Surrogate-model predictions

4H-carborundum, Coᵢ–C_{Si} pair | surrogate HSE06 | Eb (C_{Si}[0] + Coᵢ[0] -> (C_{Si}-Coᵢ)[0], positive = bound): 1.37 eV
monoclinic hafnium(IV) oxide (space group P2₁/c), defect pair of interstitial vanadium and interstitial hydrogen | surrogate HSE06 | Eb (Hᵢ[-1] + vanadiumᵢ[0] -> (Hᵢ-vanadiumᵢ)[-1], positive = bound): 0.52 eV
diamond cubic elemental silicon, Cᵢ–Ag_{Si} pair | ML-predicted HSE06 (remark: shallow levels aren't counted) | E(-1/0) - E_VBM: 0.63 eV
alpha-aluminum(III) oxide (space group R3̄c), Coᵢ–Sr_{Al} pair | ML-HSE06 | Eb (neutral pair from neutral constituents, positive = bound): 6.29 eV